Approximate values from a learned model for materials that may not exist (not calculations)

We ran ML-r2SCAN+rVV10 with HSE06 band edges on tetragonal Ta2Ni (101) on a tetragonal ZrO2 (001) substrate, lattice match 4 (remark: this method failed a lab check) and found that its electron barrier is 1.11 eV.
We ran ML-r2SCAN+rVV10 with HSE06 band edges on orthorhombic Ag3Sn (001) on a cubic Li2S (111) substrate (remark: this method failed a lab check) and found that its electron barrier is 2.27 eV.
When Chevrel-phase Mo3Te4 (10-11) on a post-perovskite CaPtO3 (011) substrate is calculated with ML-r2SCAN+rVV10 with HSE06 band edges (remark: this method failed a lab check), the electron barrier is 1.69 eV.
When fcc Pt (100) on an orthorhombic As2O5 (101) substrate is calculated with ML-r2SCAN+rVV10 with HSE06 band edges (remark: this method failed a lab check), the electron barrier is 0.79 eV.
We ran ML-r2SCAN+rVV10 with HSE06 band edges on marcasite-type CuSe2 (101) on an orthorhombic Zn2SnO4 (001) [spinel (100)] substrate (remark: this method failed a lab check) and found that its electron barrier is 1.00 eV.
We ran ML-r2SCAN+rVV10 with HSE06 band edges on trigonal NiTe2 (0001) on an orthorhombic Ba3P4 (010) substrate (remark: this method failed a lab check) and found that its electron barrier is 0.62 eV.
We ran ML-r2SCAN+rVV10 with HSE06 band edges on Pnma PtSi(101) on I-42d CuGaTe2(110) (remark: this method failed a lab check) and found that its electron barrier is 0.79 eV.
We ran ML-r2SCAN+rVV10 with HSE06 band edges on AlB2-type YSi2 (11-20) on a hexagonal AlN (10-10) substrate (remark: this method failed a lab check) and found that its electron barrier is 2.44 eV.
When α-Ti3SiC2 (0001) on a rhombohedral Tl2O (0001) substrate is calculated with ML-r2SCAN+rVV10 with HSE06 band edges (remark: this method failed a lab check), the electron barrier is -0.22 eV.
We ran ML-r2SCAN+rVV10 with HSE06 band edges on NaCl-type ThGe (100) on a stannite Ag2ZnSnS4 (103) substrate (remark: this method failed a lab check) and found that its electron barrier is 0.37 eV.
We ran ML-r2SCAN+rVV10 with HSE06 band edges on P-31c Ti3O(0001) on P-3m1 ZrSe2(0001) (remark: this method failed a lab check) and found that its electron barrier is 0.07 eV.
We ran ML-r2SCAN+rVV10 with HSE06 band edges on L12 NbRh3 (111) on a tetragonal ZnCN2 (110) substrate (remark: this method failed a lab check) and found that its electron barrier is 2.54 eV.